ML estimates for possibly hypothetical materials (not simulated directly).

Task: estimate the ML-r²SCAN result for Ba4Nb2O9 (P-1).
Answer: formation energy -3.1 eV per atom

Q: What does ML-r2SCAN+rVV10 give for TeSe4I (C2/m)?
A: The formation energy is 0.1 eV per atom.

Task: estimate the ML-HSEsol result for Hg27TeSe26 (F-43m).
Answer: formation energy -0.3 eV per atom

Task: estimate the ML-r²SCAN result for YNi3Si (P4mm).
Answer: formation energy -0.6 eV per atom

Task: estimate the ML-r²SCAN result for Ga9SnGe3Rh3 (Pnma).
Answer: formation energy -0.3 eV per atom

Q: What does ML-HSE06+D3 give for YSc3Ga4S12 (Cc)?
A: The formation energy is -1.5 eV per atom.

Task: estimate the ML-r2SCAN+rVV10 result for TlGaTeO6 (P321).
Answer: formation energy -1.4 eV per atom

Task: estimate the ML-r2SCAN+rVV10 result for ScNiGa5 (P4/mmm).
Answer: formation energy -0.5 eV per atom